Surrogate-model predictions

We ran estimated hybrid DFT (HSE06) on the vanadium interstitial complexed with substitutional Ti on the Zn site in zinc oxide (ZnO) (remark: shallow levels aren't counted) and found that its (+3/+4) defect level above the top of the valence band is 1.24 eV.